Estimates for ideal, clean interfaces

YPO4(100) (zircon type)/Be(0001) interface
functional: ML-predicted r2SCAN+rVV10
remark: this method failed a lab check: a work of adhesion's change between two substrates
work of separation: 0.74 J/m²

I4/mcm W2B(101) on Cmce BaSiN2(010)
functional: ML-predicted r2SCAN+rVV10
remark: this method failed a lab check: work of separation
work of separation: 0.82 J/m²